Estimates for ideal, clean interfaces

P4/nmm AgLaOS(102) on I-4 ZnAl2Te4(100) was studied in ML-r2SCAN+rVV10, where its work of separation equals 0.36 J/m². Within ML-r2SCAN+rVV10, a film of ε-ZnO<sub>2</sub>H<sub>2</sub>(101) on cubic YN(100) is found to have a work of separation of 0.87 J/m².